Approximate values from a learned model for real and hypothetical materials (not simulated directly)

monoclinic C5H6Br2 in Cm, No. 8 / ML-r2SCAN+rVV10 shifted to the HSE06 gap / refractive index at 589 nm (along c): 1.84
CdFeON in Pca21 / ML-r2SCAN shifted to the HSE06 gap / refractive index at 589 nm (along c): 2.89